Calculated results with some random noise added

{"compound": "bulk 2H-WS2", "system": "diffusion of interstitial aluminum, +1 charge state", "method": "approximate hybrid DFT (HSE06)", "remark": "r2SCAN's barrier changed by -0.12 eV from the smaller supercell to the larger, so it may not be converged in the cell's size", "migration barrier in the (0 0 1) plane [eV]": 1.19}
{"compound": "InP", "space_group": "F-43m", "system": "N migration by the interstitial mechanism, zinc-blende, charge 0, unpaired electrons: 1", "method": "approximate DFT (r2SCAN)", "remark": "In r2SCAN, at the highest saddle, a mostly filled level lies 0.20 eV above the host's conduction edge, so with that method's gap the defect may not hold this charge there", "migration energy (E_m) for three-dimensional transport [eV]": 0.98}
{"compound": "β-Si3N4", "system": "diffusion of interstitial potassium, +1 charge state", "method": "approximate DFT (r2SCAN)", "migration energy along [0 0 1] [eV]": 0.27}
{"compound": "fluorite-type CaF2", "system": "diffusion of interstitial potassium, +1 charge state", "method": "approximate DFT (r2SCAN)", "migration energy (E_m) for three-dimensional transport [eV]": 1.7}
{"compound": "GaAs", "space_group": "F-43m", "system": "Sn migration by the interstitial mechanism, zinc-blende, charge 0", "method": "approximate DFT (r2SCAN)", "remark": "The lowest form's or the saddle's largest moves, in the smaller cell and then in HSE06, add up to over 0.8 Å, so HSE06's value is less sure", "migration energy (E_m) for three-dimensional transport [eV]": 0.64}
{"compound": "wurtzite BeO", "system": "diffusion of the N_O-V_O complex, +1 charge state", "method": "approximate hybrid DFT (HSE06)", "migration barrier in the (0 0 1) plane [eV]": 2.06}
{"compound": "zircon-type HfSiO4", "system": "diffusion of interstitial tungsten, +6 charge state", "method": "approximate DFT (r2SCAN)", "migration energy along [0 0 1] [eV]": 1.56}
{"compound": "SiGe", "space_group": "F-43m", "system": "Pt migration by the interstitial mechanism, ordered zinc-blende, charge 0", "method": "approximate DFT (r2SCAN)", "migration energy (E_m) for three-dimensional transport [eV]": 0}
{"compound": "zinc blende AlAs", "system": "diffusion of the Ti_Al-V_Al complex, -2 charge state", "method": "approximate DFT (r2SCAN)", "migration energy (E_m) for three-dimensional transport [eV]": 1.99}
{"compound": "rock salt MgO", "system": "diffusion of interstitial carbon, +4 charge state", "method": "approximate hybrid DFT (HSE06)", "migration energy (E_m) for three-dimensional transport [eV]": 2.85}
{"compound": "AlN", "space_group": "P63mc", "system": "Mg migration by the vacancy mechanism, wurtzite, on Al's site, paired with a vacancy of Al, charge -4", "method": "approximate hybrid DFT (HSE06)", "remark": "The guest and the vacancy have formal charges of one sign, so they may repel, and be kept together only by the definition", "migration barrier in the (0 0 1) plane [eV]": 1.86}
{"compound": "zinc blende ZnSe", "system": "diffusion of the Ti_Zn-V_Zn complex, neutral", "method": "approximate DFT (r2SCAN)", "migration energy (E_m) for three-dimensional transport [eV]": 0.71}
{"compound": "α-quartz GeO2", "system": "diffusion of interstitial aluminum, +1 charge state", "method": "approximate hybrid DFT (HSE06)", "migration energy (E_m) for three-dimensional transport [eV]": 2.47}
{"compound": "rhombohedral LiTaO3", "system": "diffusion of interstitial fluorine, -1 charge state", "method": "approximate DFT (r2SCAN)", "migration energy (E_m) for three-dimensional transport [eV]": 0.64}
{"compound": "diamond-cubic C", "system": "diffusion of interstitial platinum, neutral", "method": "approximate DFT (r2SCAN)", "migration energy (E_m) for three-dimensional transport [eV]": 4.76}
{"compound": "rutile SnO2", "system": "diffusion of the In_Sn-V_Sn complex, -5 charge state", "method": "approximate DFT (r2SCAN)", "remark": "r2SCAN's barrier changed by -0.46 eV from the smaller supercell to the larger, so it may not be converged in the cell's size; The guest and the vacancy have formal charges of one sign, so they may repel, and be kept together only by the definition", "migration energy (E_m) for three-dimensional transport [eV]": 2.28}
{"compound": "GaSb", "space_group": "F-43m", "system": "P migration by the interstitial mechanism, zinc-blende, charge +1", "method": "approximate hybrid DFT (HSE06)", "migration energy (E_m) for three-dimensional transport [eV]": 0.59}
{"compound": "rock salt TiN", "system": "diffusion of interstitial hydrogen", "method": "approximate DFT (r2SCAN)", "migration energy (E_m) for three-dimensional transport [eV]": 0.46}
{"compound": "zinc blende BAs", "system": "diffusion of interstitial silver, +1 charge state", "method": "approximate DFT (r2SCAN)", "migration energy (E_m) for three-dimensional transport [eV]": 1.45}
{"compound": "Ge", "space_group": "Fd-3m", "system": "S migration by the interstitial mechanism, diamond-cubic, charge 0", "method": "approximate DFT (r2SCAN)", "migration energy (E_m) for three-dimensional transport [eV]": 1.3}
{"compound": "CdTe", "space_group": "F-43m", "system": "In migration by the interstitial mechanism, zinc-blende, charge +1", "method": "approximate DFT (r2SCAN)", "migration energy (E_m) for three-dimensional transport [eV]": 0.75}
{"compound": "fcc Al", "system": "diffusion of the Nb_Al-V_Al complex", "method": "approximate DFT (r2SCAN)", "migration energy (E_m) for three-dimensional transport [eV]": 2.22}
{"compound": "4H-SiC", "system": "diffusion of interstitial chlorine, -1 charge state", "method": "approximate DFT (r2SCAN)", "migration barrier in the (0 0 1) plane [eV]": 1.84}
{"compound": "bixbyite Sc2O3", "system": "diffusion of interstitial chromium, +3 charge state, unpaired electrons: 3", "method": "approximate hybrid DFT (HSE06)", "remark": "r2SCAN's barrier changed by -0.40 eV from the smaller supercell to the larger, so it may not be converged in the cell's size", "migration energy (E_m) for three-dimensional transport [eV]": 2.19}